The (100) facet of pavonite (Bi3AgS5) was studied in ML-DFT (r2SCAN), where its ionization energy equals 4.96 eV.

PbAs2Te4 (No. 15) was studied in ML-r2SCAN+rVV10, where its estimated band gap equals 0.66 eV.